Estimates for ideal, clean interfaces

With ML-r2SCAN+rVV10, we obtain for Ti2InN (0001) deposited on Hf2S (0001) a work of separation of 4.09 J/m^2.

Calculations on LiTl (110) deposited on Sr2In2O5 (100) with ML-r2SCAN+rVV10 (remark: this method failed a lab check: work of separation) yield a work of separation of 2.31 J/m^2.